Neural-network predictions (not calculations).

ML-r2SCAN+rVV10 predicts that amorphous N78Hf19O3 (2.831 g/cc) (remark: a learned potential made the glass) has a formation energy E_f of -0.64 eV/atom. ML-r2SCAN+rVV10 predicts that amorphous 61GeO2–16.5Nb2O5–17.1ZrO2–5.5K2O (mol%) (remark: a learned potential made the glass) has a formation energy E_f of -2.36 eV/atom. ML-r2SCAN+rVV10 gives amorphous As26Si27Se47 (remark: a learned potential made the glass) a formation energy E_f of -0.21 eV/atom. ML-r2SCAN+rVV10 gives amorphous Zr0.89Sc0.11O0.816N0.753 (remark: a learned potential made the glass) a formation energy E_f of -2.67 eV/atom. ML-r²SCAN gives amorphous Fe52B16Co26Ba6 (remark: a learned potential made the glass) a formation energy E_f of 0.08 eV/atom. ML-r2SCAN+rVV10 predicts that amorphous 78ZrO2–15.9Y2O3–6.1Al2O3 (mol%) (remark: a learned potential made the glass) has a formation energy E_f of -3.69 eV/atom. ML-r2SCAN+rVV10 gives amorphous 32.5Ta2O5–57SiO2–10.6HfO2 (mol%) (remark: a learned potential made the glass) a formation energy E_f of -3.04 eV/atom. ML-r2SCAN+rVV10 predicts that amorphous 73.4TiO2–26.6B2O3 (mol%) (remark: a learned potential made the glass) has a formation energy E_f of -2.97 eV/atom. ML-r2SCAN+rVV10 predicts that amorphous Si0.67Zr0.33O1.455N0.364 (remark: a learned potential made the glass) has a formation energy E_f of -2.73 eV/atom. ML-r2SCAN+rVV10 predicts that amorphous 90.7ZrO2–9.3Ta2O5 (mol%) (remark: a learned potential made the glass) has a formation energy E_f of -3.55 eV/atom. ML-r²SCAN gives amorphous P38B24Ni21W17 (remark: a learned potential made the glass) a formation energy E_f of -0.05 eV/atom. ML-r²SCAN gives Co67P15Ti16B2 glass (remark: a learned potential made the glass) a formation energy E_f of -0.24 eV/atom. ML-r2SCAN+rVV10 gives amorphous Hf0.58Al0.25Sr0.17O0.682N0.682 (remark: a learned potential made the glass) a formation energy E_f of -2.51 eV/atom. ML-r2SCAN+rVV10 gives amorphous 44Nb2O5–33Al2O3–23Ga2O3 (mol%) (remark: a learned potential made the glass) a formation energy E_f of -2.77 eV/atom. ML-r2SCAN+rVV10 predicts that amorphous Si28As7Se43Te22 (remark: a learned potential made the glass) has a formation energy E_f of -0.22 eV/atom. ML-r2SCAN+rVV10 gives amorphous Sb8S42Te50 (remark: a learned potential made the glass) a formation energy E_f of 0.09 eV/atom.